Surrogate-model predictions

According to surrogate r2SCAN+rVV10, Fm-3m TaN(100) on Cmcm Hf3AlN(001) has a work of separation of 3.27 J/m².
At the surrogate r2SCAN+rVV10 level, F-43m YNiBi(110) on R-3m CsICl2(01-12) shows a work of separation of 1.63 J/m².
According to surrogate r2SCAN+rVV10, C2/m CoGe(001) on P-3m1 ZrTe2(0001) has a work of separation of 1.35 J/m².
At the surrogate r2SCAN+rVV10 level, the ScGe(010)/YH2(110) interface shows a work of separation of 1.8 J/m².